A fitted model's guesses for known or invented materials (not simulated directly)

Formula, Space group, System, Theory, Remark, Result
CaLa2Te2Se2, "P2/m, No. 10", "(001) slab, from the bulk band edges", ML-HSE06 hybrid DFT, -, ionisation energy 4.40 eV
Zr2Zn10Fe3Pd, "P-6m2, No. 187", -, ML-r2SCAN meta-GGA, -, average linear thermal expansivity at T = 300 K 15.0 10⁻⁶/K
Tl2SrNpF8, "Pmmm, No. 47", -, ML-GW (G0W0 from HSE06), -, predicted band gap 4.98 eV
LaAlV2O8, P-3m1, -, ML-r2SCAN meta-GGA, -, bulk modulus B 122 GPa
"P63/mmc AuSn(10-10) on Pm-3m HoMg(100), fit 2", -, -, ML-r2SCAN+rVV10, this method failed a lab check, work per unit area to separate the interface into two free surfaces 2.90 J/m2
Pt (platinum), "I4_1/amd, No. 141", dilute solid solution of copper, ML-r2SCAN meta-GGA, -, solution enthalpy referenced to the pure solute element -0.39 eV
TmVO4 (thulium vanadate), "Cmcm, No. 63", "(010) slab, from the bulk band edges", ML-r2SCAN+U, 4f levels left out, ionisation energy 8.77 eV
Ca3GeO, Pnma, -, ML-r2SCAN meta-GGA, -, ε_s 28.6
Ti2AlSi3, C2, -, "ML-r2SCAN, quasi-harmonic to first order", -, mean linear thermal expansion coefficient at 300 K from r2SCAN 9.5 10⁻⁶/K
CdAs2(100) [I4_122] deposited on TiSi2(001) [Fddd], -, -, ML-r2SCAN+rVV10, this method failed a lab check, work per unit area to separate the interface into two free surfaces 1.48 J/m2
"InBi/Si(110) contact, with interfacial Sr", -, -, ML-r2SCAN with HSE06 band edges, this method failed a lab check, electron Schottky barrier 0.66 eV
"Cu(110) [Fm-3m] deposited on Si3Ge(110) [P-4m2] [diamond structure (100)], lattice match 2", -, -, ML-r2SCAN+rVV10, this method failed a lab check, work per unit area to separate the interface into two free surfaces 2.87 J/m2